Estimates from a network trained on simulations (not simulated directly).

We ran ML-r²SCAN with HSE06 band edges on an Ag monovacancy in KAg3Te2 (No. 12) (remark: further charges may be stable) and found that its (0/-) defect level above the top of the valence band is 0.0 eV.

We ran ML-r²SCANh on CdZnB2O5 (No. 15) (remark: without LO-TO splitting) and found that its highest-frequency Γ mode without LO–TO splitting is 1381 cm^-1.

We ran ML-r²SCAN+rVV10 on SrHfO3 (001) [Pnma] covered by Nb2AlC (0001) [P63/mmc], coincidence cell 2 (remark: this method failed a lab check) and found that its interfacial work of separation is 2.2 J m⁻².

We ran ML-DFT (r2SCAN) on the (10-10) face of Dy3GeInS7 (No. 173) (from the bulk band edges) (remark: 4f levels left out) and found that its ionization potential (IP) is 5.5 eV.

We ran ML-r²SCAN+rVV10 on Ni (001)/Pd2Si (11−21) (remark: this method failed a lab check) and found that its interfacial work of separation is 3.8 J m⁻².

When amorphous As38Sb11Sn17S34 is calculated with ML-r²SCAN with HSE06's shift (remark: a learned potential made the glass; this method failed a lab check), the predicted Tauc optical gap is 0.7 eV.

We ran ML-DFT (r2SCAN) on Ca2Sr3O8 (No. 12) and found that its predicted VBM–CBM gap is 3.2 eV.

We ran ML-r²SCAN0 on EuGd7W4O24 (No. 15) (remark: without LO-TO splitting) and found that its highest-frequency Γ mode without LO–TO splitting is 906 cm^-1.

We ran ML-HSE06 + SOC on Zn0.125Cd0.875S0.875Te0.125/CdSe on InP(110) (remark: this method failed a lab check) and found that its conduction band offset (CdSe relative to Zn0.125Cd0.875S0.875Te0.125) is -0.1 eV.

We ran ML-hybrid DFT (HSE06) on BaInTeI (R3m) and found that its predicted VBM–CBM gap is 2.2 eV.

When the (110) face of PdRh2Cd (No. 225) is calculated with an ML model of the study of adsorption in HSE06+D4 (starting from r²SCAN's structures), the adsorption energy of hydrogen from HSE06 with the D4 dispersion correction is -0.9 eV.

We ran ML-DFT (r2SCAN) on a-HfO2 with an AlBe overlayer (remark: a learned potential made the glass; this method failed a lab check) and found that its EWF is 3.5 eV.

When the Rh_In + In_Rh antisite pair in Y8In2RhS15 (No. 74) (charge: 0) is calculated with ML-DFT (r2SCAN), the site-exchange energy for two neighboring atoms is 1.0 eV.

When a neutral Fe monovacancy in Mg2MnFe3 (No. 229) (Fe-rich chemical potentials) is calculated with ML-DFT (r2SCAN), the E_f is 0.9 eV.

When a Se monovacancy in AgIn3P2Se2 (No. 115) is calculated with ML-hybrid DFT (HSE06) (remark: further charges may be stable), the (0/-) defect level above the top of the valence band is 0.9 eV.

When the (113) surface of SrCa4YMg16Cu (P4mm) is calculated with ML-DFT (r2SCAN), the surface formation energy is 0.7 J m⁻².

When the (11-20) face of Y2In2Te3Se (No. 160) (from the bulk band edges) is calculated with ML-r²SCAN+rVV10, the ionization potential (IP) is 3.8 eV.

When Ca on Sn's site in SnO2 (Pca21) is calculated with ML-r²SCAN with HSE06 band edges (remark: further charges may be stable), the (0/-) defect level above the top of the valence band is 1.0 eV.

We ran ML-DFT (r2SCAN) on the (10-12) surface of Nb14CdCu4Rh13 (P3) and found that its WF is 4.2 eV.

We ran ML-DFT (r2SCAN) on the (10-2) surface of GdTa3O9 (P21/m) and found that its surface formation energy is 1.0 J m⁻².

When Ba2BiScO6 (P-1) is calculated with ML-DFT (r2SCAN), the εs is 27.

We ran ML-r²SCAN+rVV10 on 1L ZrSe2 on a TiN (110) electrode and found that its unrelaxed interfacial cleavage energy is 1.5 J m⁻².

When MoGa2S4 (P-6m2) is calculated with ML-r²SCAN+rVV10, the predicted VBM–CBM gap is 1.2 eV.

We ran ML-DFT (r2SCAN) on the (110) face of Ba14Sc3Ga2Fe16Ag2 (No. 136) and found that its surface formation energy is 0.4 J m⁻².

When Hf-doped Ta at 600 K is calculated with ML-DFT (r2SCAN), the ΔG_seg (bulk → GB) is -0.5 eV.

When YRu2Sn (No. 194) is calculated with ML-DFT (r2SCAN), the plasma energy is 3.3 eV.

We ran ML-DFT (r2SCAN) on a neutral Cu monovacancy in CaCuGe (No. 139) (Cu-rich chemical potentials) and found that its E_f is 0.9 eV.

We ran ML-DFT (r2SCAN) on the (120) face of BSCl (No. 62) and found that its ionization potential (IP) is 6.8 eV.

When Mg3Rh3Al (No. 107) is calculated with ML-DFT (r2SCAN), the shear modulus G is 63 GPa.

We ran ML-DFT (r2SCAN) on In–Ge–Ga–O glass (20.2 at.% In, 12.7 at.% Ge, 4.5 at.% Ga and 62.5 at.% O) (remark: a learned potential made the glass) and found that its static relative permittivity is 13.

When TlTeAuSeF2 (No. 160) (300 K) is calculated with ML-r²SCAN+rVV10, the κL (isotopically pure) is 0.9 W/m-K.

When Fm-3m Pd(100) on F-43m ScPtSb(110), fit 2 is calculated with ML-r²SCAN+rVV10 with HSE06 band edges (remark: this method failed a lab check), the n-type Schottky barrier height is 0.9 eV.